At the ML-r2SCAN level, Si82Sn18 glass (remark: a learned potential made the glass) shows a formation energy of 0.21 eV/atom. According to ML-r2SCAN, amorphous Zr88P12 (remark: a learned potential made the glass) has a formation energy of -0.28 eV/atom. At the ML-r2SCAN+rVV10 level, Hf0.55Nb0.38Bi0.07O2.155 glass (remark: a learned potential made the glass) shows a formation energy of -3.25 eV/atom. According to ML-r2SCAN+rVV10, Si0.63Al0.22P0.15O1.965 glass (remark: a learned potential made the glass) has a formation energy of -2.90 eV/atom. At the ML-r2SCAN level, glassy B13Fe62Hf25 (remark: a learned potential made the glass) shows a formation energy of -0.04 eV/atom. At the ML-r2SCAN+rVV10 level, amorphous Mo85B15 oxynitride with 45% N (remark: a learned potential made the glass) shows a formation energy of -1.53 eV/atom. At the ML-r2SCAN+rVV10 level, amorphous Zn51P34Al15 oxide (remark: a learned potential made the glass) shows a formation energy of -2.30 eV/atom. According to ML-r2SCAN+rVV10, Ti0.48Ge0.32Ga0.2O1.9 glass (remark: a learned potential made the glass) has a formation energy of -2.54 eV/atom.